* IrLa (Cmcm): ML-r²SCAN plasma energy in r2SCAN 2.16 eV
* CrMnBiO₅ (Pbam): ML-r²SCAN+U plasma frequency 1.11 eV
* Rh₂HfMg (P4/mmm): ML-r²SCAN plasma frequency 3.27 eV
* Au2PbSb (P-6m2): ML-r²SCAN plasma frequency 6.69 eV
* Mg5Pd3 (P-62m): ML-r²SCAN plasma frequency 5.74 eV
* Pd₂Ir₂Mn₃Ti (P4̄m2): ML-r²SCAN plasma frequency 2.75 eV
* Bi₂AgLa (P4/nmm): ML-r²SCAN+rVV10 plasma frequency 4.33 eV
* AuAgCu (Ama2): ML-r²SCAN plasma frequency 7.65 eV
* Y₆PTe₅ (C2/m): ML-r²SCAN+rVV10 plasma frequency 2.83 eV
* Al₃PdSc₄ (P4/mmm): ML-r²SCAN plasma frequency 3.32 eV
* CoMg₈ (I4/mmm): ML-r²SCAN plasma frequency 4.57 eV
* Pt₄MnCa₂As₃ (P4̄m2): ML-r²SCAN plasma frequency 2.86 eV
* LaFePF (P4/nmm): ML-r²SCAN plasma frequency 1.43 eV
* NbVNi2 (P4/mmm): ML-r²SCAN plasma frequency 5.48 eV
* Ca7Zr2Pd11Rh5 (R3m): ML-r²SCAN plasma frequency 2.75 eV
* Nb4Ge2Mn (Pbam): ML-r²SCAN plasma frequency 2.29 eV
* Ga₄InMg₅Ca₅Ba (Pm): ML-r²SCAN plasma frequency 2.52 eV
* Al₄GaIr (I4₁/amd): ML-r²SCAN, from the Fermi surface mean plasma frequency 5.57 eV
* GaHgPt (Fm3̄m): ML-r²SCAN+rVV10, from the Fermi surface mean plasma frequency 7.83 eV
* In₃SrSb₆Te₆ (C2/m): ML-r²SCAN+rVV10 plasma frequency 1.94 eV
* Y₂Si₇Pd₃ (I4/m): ML-r²SCAN plasma frequency 3.57 eV
* BaLa5Ga3 (Pnma): ML-r²SCAN plasma frequency 1.32 eV
* Sc₆AsSe₅ (C2/m): ML-r²SCAN+rVV10 plasma frequency 3.88 eV
* MnW4 (I4/m): ML-r²SCAN plasma frequency 4.73 eV
* As2TeS (Imm2): ML-r²SCAN+rVV10, from the Fermi surface mean plasma frequency 3.09 eV
* InAu₂RhBa₈ (P2/m): ML-r²SCAN plasma frequency 1.66 eV
* InWSn3 (P21/m): ML-r²SCAN plasma frequency 3.39 eV
* Sn₃Mg₄Ca₂Ge (P4̄m2): ML-r²SCAN plasma frequency 4.86 eV
* Au7Sn2Ge2 (F-43m): ML-r²SCAN plasma frequency 4.45 eV
* Sc2PtAu (P4/mmm): ML-r²SCAN plasma frequency 6.32 eV
* Au₆Ga₂MnMg₇ (P4/mmm): ML-r²SCAN plasma frequency 6.59 eV
* CuGa₃NbY₂ (Imm2): ML-r²SCAN plasma frequency 2.73 eV